At the ML-r²SCAN+rVV10 level, titanium nitride (100) deposited on Ir3Si(101) shows a contact potential of -2.46 eV.

According to ML-r²SCAN+U, Co2O18P3V3 (Cc) has a zero point energy of 87 meV/atom.

According to ML-r2SCAN, Sr6Ir2PtAu3 (C2/m) (remark: probably metallic, and in good metals electrons carry most of the heat) has a minimum lattice thermal conductivity of 0.380 W/(m K).

According to ML-r²SCAN with HSE06 band edges, the interface between Pd3P and 3C-SiC(100) (remark: this method failed a lab check) has a hole barrier of 1.55 eV.

According to ML-r²SCAN+rVV10, zirconium nitride (100) deposited on SrGa2Te4(110), fit 2 has a shortest distance across of 2.82 Å.

According to ML-r²SCAN+rVV10, Ag3SbSe4 (P-43m) has an interband ε2 (0.5 eV) of 10.6.

According to ML-r2SCAN, NbPtTa2 (Ama2) has a unscreened plasma energy of free electrons of 3.09 eV.

At the ML-r2SCAN level, GeIrZr (P-3m1) shows an interband ε2 (1 eV) of 18.6.